# ML estimates (not first-principles results)

ML-DFT (r2SCAN) run on SrMg2TaCu2Ge4 [I-4m2], (116) surface finished: E_surf = 0.94 J/m^2
an ML model of the study of a defect (r2SCAN+rVV10, against HSE06's band edges) run on RbSnBr3 [Pnma, No. 62], Zn at an interstitial site (remark: further charges may be stable) finished: formation energy of the defect with the Fermi level at mid-gap, under growth conditions that favour it = 1.82 eV
ML-r2SCAN with HSE06 band edges run on scandium monoselenide on top of 6H-SiC(000-1) (remark: this method failed a lab check) finished: n-type barrier height = 1.99 eV
ML-DFT (r2SCAN) run on Ra2V2O7 [P-1, No. 2], neutral vanadium vacancy, vanadium-rich environment finished: energy of formation = 11.65 eV
ML-DD-RSH-CAM run on MgSO3 [R-3c, No. 167], Y-on-Mg substitution (remark: further charges may be stable) finished: (+/0) CTL above the VBM = 5.67 eV
ML-DFT (r2SCAN) run on a-SiO2/a-HfO2 interface with Bi–Ag oxide interlayer (cation ratio 75:25) (remark: a learned potential made the glass; this method failed a lab check; the HfO2 is largely crystalline) finished: ΔVt = -0.837 V
ML-DFT (r2SCAN) run on GeB4O8 [C2, No. 5], (100) surface, from the bulk band edges finished: VBM depth below vacuum = 9.73 eV
ML-r2SCAN+rVV10 run on amorphous Si50Y33Ga17 oxynitride with 39% N (remark: a learned potential made the glass) finished: formation energy per atom = -2.39 eV/atom
ML-DFT (r2SCAN) run on amorphous Al58Si42 oxynitride with 39% N (remark: a learned potential made the glass) finished: formation energy per atom = -2.24 eV/atom
ML-r2SCAN+rVV10 run on NiCoSe4 [P2/m, No. 10], (010) surface finished: E_surf = 0.61 J/m^2
ML-hybrid DFT (HSE06) run on Bi2Si3O9 [P63/m] finished: total (electronic + ionic) dielectric constant = 9.5
ML-r2SCAN+rVV10 run on melt-quenched amorphous Li0.68B0.2Zn0.12O0.76 (remark: a learned potential made the glass) finished: formation energy per atom = -2.29 eV/atom
ML-r2SCAN+rVV10 run on SrMnTe2 [Pnma, No. 62], (101) surface finished: VBM depth below vacuum = 4.88 eV
ML-DFT (r2SCAN) run on ScAg2Al [F-43m, No. 216] finished: estimated band gap Eg = 0.00 eV
ML-DFT (r2SCAN) run on BaSi6 on α-Ga2O3(0001) finished: interface energy E_int = -3.13 J/m^2
ML-r2SCAN, quasi-harmonic to first order run on ordered GaTa0.25Nb0.75O4 [P2, No. 3] finished: r2SCAN-calculated average linear thermal expansivity at T = 300 K = 6.0 ppm/K